ML estimates for real and hypothetical materials:

[ML-r2SCAN on a learned potential's paths] trivanadium tetrasulfide in Fd-3m, vacancy-mediated S self-diffusion, path: the easiest: migration barrier = 1.41 eV
[ML-r2SCAN+rVV10 on a learned potential's paths] PbLa2ZnS5 in I4/mcm, vacancy-mediated S self-diffusion, ion charge: -2, path: the easiest: migration barrier = 0.68 eV
[ML-HSE06 on a learned potential's paths] BaPbOTe in C2/m, vacancy-mediated Te self-diffusion, ion charge: 3, path: the easiest: migration barrier = 0.78 eV
[ML-HSE06 on a learned potential's paths] GaAlSeS2 in Cc, Ga_i diffusion, ion charge: 1, path: the easiest: migration barrier = 0.76 eV
[ML-r2SCAN on a learned potential's paths] lanthanum sesquioxide in Ia-3, vacancy-mediated La self-diffusion, ion charge: 3, path: the easiest: migration barrier = 2.15 eV
[ML-r2SCAN on a learned potential's paths] TiIrZnAl in F-43m, Zn_i diffusion, path: the easiest: migration barrier = 0.22 eV
[ML-HSE06 on a learned potential's paths] Na2MnSiS4 in I-42m, Na migration by the vacancy mechanism, charge: 1, path: the easiest: migration barrier = 0.31 eV
[ML-r2SCAN+rVV10 on a learned potential's paths] SnS in Pnma, Sn migration by the vacancy mechanism, charge: 2, path: the easiest: migration barrier = 0.84 eV
[ML-HSE06 on a learned potential's paths] tungsten(IV) selenide in R3m, Se_i diffusion, path: the easiest: migration barrier = 0.30 eV
[ML-r2SCAN on a learned potential's paths] La13Zn2 in P-1, Zn_i diffusion, path: the easiest: migration barrier = 0.43 eV
[ML-r2SCAN on a learned potential's paths] Sr2CuO2I in R-3m, vacancy-mediated O self-diffusion, ion charge: -2, path: the easiest: migration barrier = 1.13 eV
[ML-HSE06 on a learned potential's paths] Cd4Te2SeS in I-42m, Te migration by the interstitial mechanism, charge: 2, path: the easiest: migration barrier = 0.30 eV
[ML-r2SCAN on a learned potential's paths] MnV6Zn2Co2As3Pd6 in P-43m, Co_i diffusion, path: the easiest: migration barrier = 0.63 eV
[ML-HSE06 on a learned potential's paths] Sr3BiN in Pm-3m, vacancy-mediated Sr self-diffusion, ion charge: 2, path: the easiest: migration barrier = 0.76 eV
[ML-r2SCAN on a learned potential's paths] Ca3(BF4)3(BO3) in Cmc2_1, vacancy-mediated Ca self-diffusion, ion charge: 2, path: the easiest: migration barrier = 1.66 eV
[ML-HSE06 on a learned potential's paths] KBiMo2O8 in P-3m1, O_i diffusion, ion charge: 1, path: the easiest: migration barrier = 0.94 eV
[ML-HSE06 on a learned potential's paths] Ga2SbAs in Pmn21, Sb migration by the vacancy mechanism, charge: 3, path: the easiest: migration barrier = 1.67 eV
[ML-r2SCAN on a learned potential's paths] lutetium diboride in P6/mmm, B_i diffusion, path: the easiest: migration barrier = 0.44 eV
[ML-r2SCAN on a learned potential's paths] pentamolybdenum trisilicide in I4/mcm, vacancy-mediated Mo self-diffusion, path: the easiest: migration barrier = 1.98 eV
[ML-HSE06 on a learned potential's paths] BeCdTe2 in P-4m2, Te_i diffusion, path: the easiest: migration barrier = 0.19 eV
[ML-HSE06 on a learned potential's paths] GdAlO3 in Pnma, Gd migration by the vacancy mechanism, charge: 3, path: the easiest: migration barrier = 4.38 eV
[ML-r2SCAN on a learned potential's paths] Na2AmIO6 in R-3, vacancy-mediated Am self-diffusion, ion charge: 2, path: the easiest: migration barrier = 2.63 eV
[ML-r2SCAN on a learned potential's paths] Ba2Mn3 in Immm, vacancy-mediated Mn self-diffusion, path: the easiest: migration barrier = 0.79 eV
[ML-r2SCAN on a learned potential's paths] LaZr4ZnPbC4 in P4mm, vacancy-mediated C self-diffusion, path: the easiest: migration barrier = 2.96 eV
[ML-r2SCAN on a learned potential's paths] strontium metatantalate in Pbam, vacancy-mediated Sr self-diffusion, ion charge: 2, path: the easiest: migration barrier = 3.35 eV
[ML-r2SCAN+rVV10 on a learned potential's paths] HgCd7Te8 in F-43m, Cd migration by the interstitial mechanism, charge: 2, path: the easiest: migration barrier = 0.59 eV
[ML-r2SCAN on a learned potential's paths] titanium aluminium carbide 312 in P6_3/mmc, vacancy-mediated Al self-diffusion, path: the easiest: migration barrier = 0.84 eV
[ML-r2SCAN+rVV10 on a learned potential's paths] gallium(III) antimonide in F-43m, vacancy-mediated Ga self-diffusion, ion charge: 3, path: the easiest: migration barrier = 1.58 eV
[ML-HSE06 on a learned potential's paths] Li4As3NbO12 in R3, Li_i diffusion, ion charge: 1, path: the easiest: migration barrier = 0.57 eV
[ML-r2SCAN on a learned potential's paths] RbBaF3 in Pm, F_i diffusion, ion charge: -1, path: the easiest: migration barrier = 0.26 eV
[ML-HSE06 on a learned potential's paths] BaSrGa4B4O14 in P2/m, Sr_i diffusion, ion charge: 2, path: the easiest: migration barrier = 1.08 eV
[ML-r2SCAN+rVV10 on a learned potential's paths] AsTeCl in P3c1, Cl migration by the interstitial mechanism, charge: -1, path: the easiest: migration barrier = 0.34 eV